crystal  symmetry  method  result
ZrNb3Zn2B2  P3m1  ML-r²SCAN  interband ε2 (1.25 eV) 26.8
Al8Ge4N17Sc3Sr  P1  ML-r2SCAN + spin-orbit coupling  valence spin splitting 0.09 meV
strontium chromium tungsten oxide (Sr3Cr2WO9)  P-3m1  ML-r²SCAN  Curie Weiss temperature -459 K
copper gallium nitride (CuGaN4)  Immm  ML-r²SCAN  reflectance (633 nm) 37.8 %